Surrogate-model predictions

| formula | theory | remark | work of separation W_sep [J m-2] |
|---|---|---|---|
| YZn (110) on top of VB (010) | surrogate r2SCAN+rVV10 | - | 3.7 |
| Cr (110) coating on BaSO4 (100) (baryte type) | surrogate r2SCAN+rVV10 | this method failed a lab check: a work of adhesion's change between two substrates | 0.87 |
| Zn (0001) coating on LaGaO3 (100) (orthorhombic perovskite type) | surrogate r2SCAN+rVV10 | this method failed a lab check: a work of adhesion's change between two substrates | 0.82 |
| Ce2N2Se (01-11) on top of As2Te3 (001) | surrogate r2SCAN+rVV10 | - | 0.66 |
| Nb3Te (110) on top of cubic CdSe (110) | surrogate r2SCAN+rVV10 | this method failed a lab check: work of separation | 2.29 |
| NbIr (100) on top of RbF (100) | surrogate r2SCAN+rVV10 | this method failed a lab check: work of separation | 0.77 |
| V3Si (100) on top of Cu (100) | surrogate r2SCAN+rVV10 | - | 3.52 |
| TiO2 (112) (I41/amd) on top of ZnSiAs2 (100) | surrogate r2SCAN+rVV10 | - | 0.59 |
| Pm-3m LaSn3(111) on P-3m1 Pd3P2S8(0001) | surrogate r2SCAN+rVV10 | this method failed a lab check: work of separation | 0.4 |
| Pm-3m TbZn(111) on Pm-3m YB6(111) | surrogate r2SCAN+rVV10 | - | 2.31 |
| Th2N2Te (101) on top of tetragonal BaTiO3 (100) | surrogate r2SCAN+rVV10 | - | 2 |
| NdPt2 (110) on top of Ir2Si (001) | surrogate r2SCAN+rVV10 | - | 3.8 |
| Ag2BaGeS4 (001) on top of CdTe (110) | surrogate r2SCAN+rVV10 | - | 0.4 |
| Pt2Ge3 (100) on top of Ta2AlC (0001) | surrogate r2SCAN+rVV10 | - | 4.04 |
| Fe (100) on top of tetragonal YSi2 (101) | surrogate r2SCAN+rVV10 | - | 4.12 |
| Ta3B2 (110) on top of YbPd (111) | surrogate r2SCAN+rVV10 | - | 3.26 |